Machine-learning estimates, not calculations

estimated HSE06 run on diamond, Sn on C's site next to W on C's site (remark: shallow levels aren't counted) finished: transition level above valence band (0/-1) = 4.26 eV